Calculated results with some random noise added

Within approximate r2SCAN, the 0 state of Cr_int in BN (zinc-blende) (remark: At the highest saddle the closed shell isn't the lowest electronic state) is found to have a migration barrier (in all three dimensions) of 4.58 eV.
A complex of Lu on the Hf sublattice and a single Cu interstitial at nearest-neighbour separation in monoclinic HfO2 was studied in approximate HSE06, where its energy lowering upon pairing, Lu_Hf(-1) + Cu_i(+2) → Lu_Hf–Cu_i(+1) equals 0.87 eV.
The nearest-neighbour configuration of Zr on the Ga sublattice and the O monovacancy in beta-Ga2O3 [C2/m] was studied in approximate HSE06, where its binding energy (positive if they attract) (between neutral defects) equals -0.3 eV.
Within approximate HSE06, a complex of Sb on the Ge site and an extra, interstitial H atom in rutile GeO2 [P42/mnm] is found to have a binding energy of the +2 complex of -0.46 eV.
A F atom occupying an O site paired with La replacing a Zr atom in monoclinic ZrO2 was studied in approximate HSE06 (remark: the host may rearrange around F_O–La_Zr(+2); the host may rearrange around La_Zr(+1)), where its pair binding energy at total charge +2 equals 0.61 eV.
A nearest-neighbor pair of an extra, interstitial O atom and P replacing a Si atom in β-Si3N4 [P63/m] was studied in approximate HSE06 (remark: the host may rearrange around P_Si–O_i(-3); some electrons of P_Si(-3) may be the host's own; the host may rearrange around O_i(-2)), where its complex binding energy with E_F at the conduction band's bottom equals -1.41 eV.
The C_Si-V_Si complex in α-quartz SiO2 was studied in approximate HSE06 (remark: C_Si–v_Si(-4) may not be converged; C_Si–v_Si can rearrange into a lower defect; v_Si(-4) may not be converged), where its binding energy (positive if they attract) (C_Si(0) + v_Si(-4) → C_Si–v_Si(-4)) equals 0.59 eV.
An oxygen atom occupying a carbon site next to phosphorus replacing a silicon atom in 4H-SiC [P63mc] was studied in approximate HSE06, where its ε(+3/+2) − E_V equals -0.12 eV.